Estimated by a model fitted to DFT

ML-r²SCAN+rVV10 run on hexagonal CaAgP(10-10)/cubic Cs2SnCl6(111) interface finished: work of separation = 0.8 J/m²